A fitted model's guesses for real and hypothetical materials (not simulated directly):

Cd4TeS3 (I-42m)
functional: ML-r²SCAN shifted to the HSE06 gap
direct absorption onset at α = 10 μm⁻¹: 3.13 eV

C$_{13}$H$_{17}$FO$_{3}$Se (P2$_{1}$, #4)
functional: ML-r²SCAN+rVV10 shifted to the HSE06 gap
direct absorption onset at α = 10 μm⁻¹: 5.02 eV

ZrNCl (zirconium chloronitride) (Pmmn, #59)
functional: ML-r²SCAN+rVV10 shifted to the HSE06 gap
direct absorption onset at α = 10 μm⁻¹: 3.92 eV

BaCu$_{2}$HgS$_{4}$ (I222, #23)
functional: ML-r²SCAN+rVV10 shifted to the HSE06 gap
direct absorption onset at α = 10 μm⁻¹: 1.80 eV

O$_{24}$P$_{6}$TiW$_{3}$ (P1, #1)
functional: ML-r²SCAN+U shifted to the HSE06 gap
direct absorption onset at α = 10 μm⁻¹: 2.34 eV

LaScZnS4 (C2/c)
functional: ML-r²SCAN shifted to the HSE06 gap
direct absorption onset at α = 10 μm⁻¹: 3.45 eV

CrK$_{2}$RhS$_{4}$ (Fddd, #70)
functional: ML-r²SCAN+rVV10 shifted to the HSE06 gap
direct absorption onset at α = 10 μm⁻¹: 1.05 eV

Cl$_{6}$Re$_{9}$S$_{8}$Se$_{4}$Tl$_{3}$ (Pnma, #62)
functional: ML-r²SCAN+rVV10 shifted to the HSE06 gap
direct absorption onset at α = 10 μm⁻¹: 3.03 eV